# Machine-learning estimates for materials that may not exist

ML-HSE06 with spin–orbit coupling gives the junction between AlxGa1−xAs (x = 0.1875) and GaAs1−xPx (x = 0.375) grown on GaAs(110) (remark: this method failed a lab check) a conduction band offset Ec(GaAs0.625P0.375) − Ec(Al0.1875Ga0.8125As) of 0.0 eV.

ML-HSE06 with spin–orbit coupling gives the junction between GaAs1−xPx (x = 0.25) and In0.75Al0.1875Ga0.0625As grown on GaAs(001) (remark: this method failed a lab check) a conduction band offset Ec(In0.75Al0.1875Ga0.0625As) − Ec(GaAs0.75P0.25) of -0.5 eV.

ML-HSE06 with spin–orbit coupling gives MgS/In0.5Al0.5P on AlSb(001) (remark: this method failed a lab check) a conduction band offset Ec(In0.5Al0.5P) − Ec(MgS) of -0.6 eV.

ML-HSE06 with spin–orbit coupling predicts that the junction between ZnxCd1−xS (x = 0.5) and AlAs grown on Al0.25Ga0.75P(001) (remark: this method failed a lab check) has a conduction band offset Ec(AlAs) − Ec(Zn0.5Cd0.5S) of 0.2 eV.

ML-HSE06 with spin–orbit coupling gives the junction between Al0.4375Ga0.5625As0.75P0.25 and InxAl1−xP (x = 0.6875) grown on GaAs(001) (remark: this method failed a lab check) a conduction band offset Ec(In0.6875Al0.3125P) − Ec(Al0.4375Ga0.5625As0.75P0.25) of 0.0 eV.

ML-HSE06 with spin–orbit coupling gives the junction between HgxCd1−xS (x = 0.4375) and In0.125Al0.3125Ga0.5625As0.75P0.25 grown on InAs(110) (remark: this method failed a lab check) a conduction band offset Ec(In0.125Al0.3125Ga0.5625As0.75P0.25) − Ec(Hg0.4375Cd0.5625S) of 0.5 eV.

ML-HSE06 with spin–orbit coupling predicts that the junction between Fe and GaxAl1−xSb (x = 0.5) grown on AlAs(001) (remark: this method failed a lab check) has a conduction band offset Ec(Ga0.5Al0.5Sb) − Ec(Fe) of -0.1 eV.

ML-HSE06 with spin–orbit coupling predicts that the junction between Zn0.625Cd0.375S0.8125Se0.1875 and InxGa1−xP (x = 0.4375) grown on AlAs0.625P0.375(001) (remark: this method failed a lab check) has a conduction band offset Ec(In0.4375Ga0.5625P) − Ec(Zn0.625Cd0.375S0.8125Se0.1875) of 0.4 eV.

ML-HSE06 with spin–orbit coupling gives the junction between InxAl1−xP (x = 0.375) and ZnS0.1875Se0.75Te0.0625 grown on GaAs0.9375Sb0.0625(001) (remark: this method failed a lab check) a conduction band offset Ec(ZnS0.1875Se0.75Te0.0625) − Ec(In0.375Al0.625P) of 0.0 eV.

ML-HSE06 with spin–orbit coupling gives the junction between InxAl1−xP (x = 0.375) and GaAs1−xSbx (x = 0.8125) grown on Si0.25Ge0.75(001) (remark: this method failed a lab check) a conduction band offset Ec(GaAs0.1875Sb0.8125) − Ec(In0.375Al0.625P) of 0.2 eV.

ML-HSE06 with spin–orbit coupling gives the junction between GaAs1−xSbx (x = 0.75) and InxAl1−xAs (x = 0.25) grown on InAs(110) (remark: this method failed a lab check) a conduction band offset Ec(In0.25Al0.75As) − Ec(GaAs0.25Sb0.75) of 0.1 eV.

ML-HSE06 with spin–orbit coupling gives the junction between InxGa1−xAs (x = 0.6875) and AlxGa1−xAs (x = 0.25) grown on GaAs0.375Sb0.625(001) (remark: this method failed a lab check) a conduction band offset Ec(Al0.25Ga0.75As) − Ec(In0.6875Ga0.3125As) of 0.5 eV.

ML-HSE06 with spin–orbit coupling gives the junction between In0.6875Ga0.3125As0.8125Sb0.1875 and ZnTe grown on In0.0625Ga0.9375Sb(001) (remark: this method failed a lab check) a conduction band offset Ec(ZnTe) − Ec(In0.6875Ga0.3125As0.8125Sb0.1875) of 1.5 eV.

ML-HSE06 with spin–orbit coupling predicts that the junction between HgxCd1−xSe (x = 0.5625) and In0.0625Al0.9375As0.625Sb0.375 grown on ZnTe(001) (remark: this method failed a lab check) has a conduction band offset Ec(In0.0625Al0.9375As0.625Sb0.375) − Ec(Hg0.5625Cd0.4375Se) of 1.4 eV.

ML-HSE06 with spin–orbit coupling predicts that the junction between InxAl1−xAs (x = 0.0625) and InxGa1−xAs (x = 0.1875) grown on AlAs(001) (remark: this method failed a lab check) has a conduction band offset Ec(In0.1875Ga0.8125As) − Ec(In0.0625Al0.9375As) of -0.4 eV.

ML-HSE06 with spin–orbit coupling predicts that the junction between GaAs1−xPx (x = 0.1875) and InxAl1−xP (x = 0.3125) grown on In0.3125Ga0.6875P(110) (remark: this method failed a lab check) has a conduction band offset Ec(In0.3125Al0.6875P) − Ec(GaAs0.8125P0.1875) of -0.3 eV.

ML-HSE06 with spin–orbit coupling gives the junction between AlAs1−xPx (x = 0.25) and AlxGa1−xAs (x = 0.4375) grown on AlAs0.75P0.25(001) (remark: this method failed a lab check) a conduction band offset Ec(Al0.4375Ga0.5625As) − Ec(AlAs0.75P0.25) of 0.4 eV.

ML-HSE06 with spin–orbit coupling predicts that Zn0.875Mg0.125Se0.9375Te0.0625/In0.625Al0.1875Ga0.1875As0.5Sb0.5 on InAs(001) (remark: this method failed a lab check) has a conduction band offset Ec(In0.625Al0.1875Ga0.1875As0.5Sb0.5) − Ec(Zn0.875Mg0.125Se0.9375Te0.0625) of -0.2 eV.

ML-HSE06 with spin–orbit coupling gives the junction between AlxGa1−xAs (x = 0.3125) and ZnS0.5Se0.25Te0.25 grown on Si0.1875Ge0.8125(001) (remark: this method failed a lab check) a conduction band offset Ec(ZnS0.5Se0.25Te0.25) − Ec(Al0.3125Ga0.6875As) of -0.1 eV.

ML-HSE06 with spin–orbit coupling predicts that the junction between ZnS and ZnxMg1−xS (x = 0.5625) grown on In0.4375Ga0.5625P(001) (remark: this method failed a lab check) has a conduction band offset Ec(Zn0.5625Mg0.4375S) − Ec(ZnS) of 0.2 eV.

ML-HSE06 with spin–orbit coupling gives the junction between InxGa1−xN (x = 0.375) and ZnO grown on GaN(0001) (remark: this method failed a lab check) a conduction band offset Ec(ZnO) − Ec(In0.375Ga0.625N) of 0.6 eV.

ML-HSE06 with spin–orbit coupling gives the junction between InxGa1−xSb (x = 0.3125) and InxAl1−xAs (x = 0.875) grown on Al0.625Ga0.375Sb(001) (remark: this method failed a lab check) a conduction band offset Ec(In0.875Al0.125As) − Ec(In0.3125Ga0.6875Sb) of -0.6 eV.

ML-HSE06 with spin–orbit coupling predicts that the junction between InxAl1−xAs (x = 0.25) and Zn0.5625Cd0.3125Mg0.125Se0.375Te0.625 grown on InP(001) (remark: this method failed a lab check) has a conduction band offset Ec(Zn0.5625Cd0.3125Mg0.125Se0.375Te0.625) − Ec(In0.25Al0.75As) of -0.1 eV.

ML-HSE06 with spin–orbit coupling gives the junction between AlSb and In0.9375Al0.0625As0.8125Sb0.1875 grown on AlSb(110) (remark: this method failed a lab check) a conduction band offset Ec(In0.9375Al0.0625As0.8125Sb0.1875) − Ec(AlSb) of -1.4 eV.